A fitted model's guesses for possibly hypothetical materials.

When orthorhombic SnLa₂Ba₂ (Cmmm, No. 65) is calculated with ML-r2SCAN, the width of hyperbolic range is 0.000 eV.
We ran ML-r2SCAN on Mg6TaGa8Cu2 (Pmmm) and found that its highest plasma frequency is 6.08 eV.
When a neutral B vacancy in Co6B5Ru4 (Pmm2) (B-rich) is calculated with ML-r2SCAN, the change of net moment is 1.06 μB.
When Zr6Dy2O15 (Ccc2) is calculated with ML-r2SCAN with spin–orbit coupling, the conduction spin splitting coefficient α is 0.0655 eV Å.
We ran ML-r2SCAN on Zr2Zn2Ga (P4/mbm) and found that its elastic constant (C11) is 183 GPa.
When monoclinic C₂H₇B₇P₂ICl (P2₁/c, No. 14) is calculated with ML-r2SCAN with spin–orbit coupling, the conduction spin splitting coefficient α is 0.0000 eV Å.
We ran ML-r2SCAN on Ca2Y18ScIn3 (P4/mmm) and found that its density is 4.55 g/cm³.
We ran ML-r2SCAN+rVV10 on orthorhombic Bi₃Ga₂ZnHf₆As₅ (Pmm2, No. 25) and found that its wavelength (dip in reflectance) is 559 nm.
We ran ML-HSE06 on triclinic Mg₃Ra₄GeF₁₆ (P1, No. 1) and found that its estimated least direct gap is 6.43 eV.
We ran ML-r2SCAN on BaCu3Au2 (P6/mmm) and found that its permittivity at 633 nm (ε1) is -5.9.
We ran ML-r2SCAN on orthorhombic Zn₂AcGeN (Cmcm, No. 63) and found that its elastic constant (C12) is 57 GPa.
When P63/mmc Ru2B3(10-10) on R-3m B(01-12) is calculated with ML-r2SCAN+rVV10 with HSE06 band edges (remark: this method failed a lab check), the hole barrier is 0.45 eV.
We ran ML-r2SCAN on trigonal Ca₁₀P₆O₂₄Bi (P3̄, No. 147) (at a temperature of 300 K) and found that its median speed (heat carriers) is 2.80 km/s.
We ran ML-r2SCAN shifted to the HSE06 gap on rhombohedral ZrRb₂TeO₆ (R3, No. 146) and found that its estimated onset above band gap is 0.632 eV.
We ran ML-r2SCAN on tetragonal Ga₂AlRu₄Sc (P4/mmm, No. 123) and found that its reflectance (650 nm) is 45.6 %.
When tetragonal Pt₃Nb₅ (P4/mmm, No. 123) is calculated with ML-r2SCAN, the elastic constant (C33) is 341 GPa.
When tetragonal Zr₂InSiN₅ (P4/nmm, No. 129) is calculated with ML-r2SCAN, the hole mass (in the ab plane) is 0.73 m_e.
When triclinic Pd₃Tc₆Ca₂SrN₃ (P1̄, No. 2) is calculated with ML-r2SCAN, the absorption of a small sphere in water (400 to 700 nm) is 14.3 μm²/μm³.
When In2NbO3 (P21) is calculated with ML-r2SCAN, the interband ε2 (5 eV) is 4.77.
We ran ML-r2SCAN+rVV10 shifted to the HSE06 gap on orthorhombic Ga₃InK₄Te₆ (Pccm, No. 49) and found that its birefringence at 589 nm is 0.37.
When monoclinic CuLuO₃ (Cc, No. 9) is calculated with ML-r2SCAN, the magnetisation is 0.003 T.
When cubic CoMnTiGe (F4̄3m, No. 216) is calculated with ML-r2SCAN shifted to the HSE06 gap, the refractive index at long wavelengths is 4.63.
When orthorhombic Rh₅Zr₃ (Pbam, No. 55) is calculated with ML-r2SCAN, the absorption of a small sphere in water (700 to 1350 nm) is 4.11 μm²/μm³.
When tetragonal GaCuPd₂ (P4/mmm, No. 123) is calculated with ML-r2SCAN, the absorption of a small sphere in water (700 to 1350 nm) is 3.95 μm²/μm³.
We ran ML-r2SCAN shifted to the HSE06 gap on triclinic UY₂Cs₄Ge₄O₁₆ (P1̄, No. 2) and found that its birefringence at long wavelengths is 0.042.
We ran ML-r2SCAN+rVV10 on orthorhombic Re₄I₅Cl₅O₈ (Amm2, No. 38) and found that its bulk over shear modulus is 1.92.
We ran ML-r2SCAN on monoclinic Al₄Sc₄Y₅ (C2/m, No. 12) and found that its longitudinal sound speed is 5.22 km/s.
When O38H32Zn2 (Pm) is calculated with ML-r2SCAN+rVV10, the distance to the next conduction band is 0.09 eV.
We ran ML-r2SCAN with spin–orbit coupling on tetragonal Li₅Se₂Br (I4/mcm, No. 140) and found that its r2SCAN gap with the coupling is 3.49 eV.
When Cmcm Sr2Ta2O7(010) on I-42d CaGeN2(101) is calculated with ML-r2SCAN+rVV10, the shortest distance across is 2.09 Å.
We ran ML-r2SCAN shifted to the HSE06 gap on cubic Rb₇AsS₆ (P2₁3, No. 198) and found that its onset of direct absorption at 10 per μm is 3.47 eV.
When tetragonal NiThC (P4₂/mmc, No. 131) is calculated with ML-PBEsol, the lead of parallel spins over the best other order is 0 meV per magnetic atom.